Within ML-DFT-r2SCAN, TiGa7Sn6Hg2Pt5 [P4/mmm] is found to have a ρλ along the most favorable axis of 13.3 ×10⁻¹⁶ Ω m². Within ML-DFT-r2SCAN, the Mo-V compound Mo5V [Cmmm, No. 65] is found to have a ρλ along the most favorable axis of 7.4 ×10⁻¹⁶ Ω m². Within ML-DFT-r2SCAN, Pd4Se [Fdd2] is found to have a ρλ along the most favorable axis of 17.3 ×10⁻¹⁶ Ω m². Nb2N [Pmm2] was studied in ML-DFT-r2SCAN, where its ρλ along the most favorable axis equals 12.1 ×10⁻¹⁶ Ω m².